{"formula": "amorphous Zr68Ta27Al5 oxide", "xc": "ML-r2SCAN+rVV10", "remark": "a learned potential made the glass", "formation energy [eV/atom]": -3.5}
{"formula": "a-SnO2–ZnO–GeO2 (52 mol% SnO2, 44 mol% ZnO, 4 mol% GeO2)", "xc": "ML-r2SCAN+rVV10", "remark": "a learned potential made the glass", "formation energy [eV/atom]": -1.7}